Task: estimate the ML-r2SCAN meta-GGA result for HgSe (No. 186).
Answer: vibrational free energy at 600 K -273 meV/atom

Q: What does ML-r2SCAN+U give for Cs2LiCoF6 (Immm)?
A: The vibrational free energy at 600 K is -131 meV/atom.

Task: estimate the ML-r2SCAN meta-GGA result for Sm3Dy3Sc2BeNiS14 (No. 1).
Answer: vibrational free energy at 600 K -129 meV/atom

Q: What does ML-r2SCAN meta-GGA give for PtSn3 (No. 62)?
A: The vibrational free energy at 600 K is -226 meV/atom.

Q: What does ML-r2SCAN meta-GGA give for Pd4BBi (No. 15)?
A: The vibrational free energy at 600 K is -180 meV/atom.

Task: estimate the ML-r2SCAN meta-GGA result for Ag2PdRuF8 (No. 2).
Answer: vibrational free energy at 600 K -130 meV/atom

Q: What does ML-r2SCAN+rVV10 give for SbTe8As7S4 (No. 12)?
A: The vibrational free energy at 600 K is -209 meV/atom.

Task: estimate the ML-r2SCAN meta-GGA result for HfFe4P12 (No. 204).
Answer: vibrational free energy at 600 K -52 meV/atom

Q: What does ML-r2SCAN meta-GGA give for Ba2Gd(CO3)2F3 (No. 60)?
A: The vibrational free energy at 600 K is -48 meV/atom.

Q: What does ML-r2SCAN+rVV10 give for Ba2Sr2La2O (No. 186)?
A: The vibrational free energy at 600 K is -252 meV/atom.

Q: What does ML-r2SCAN meta-GGA give for Ba2PaVO6 (Fm-3m)?
A: The vibrational free energy at 600 K is -92 meV/atom.

Q: What does ML-r2SCAN+rVV10 give for La6Sc6In2Sb5Te5 (No. 65)?
A: The vibrational free energy at 600 K is -202 meV/atom.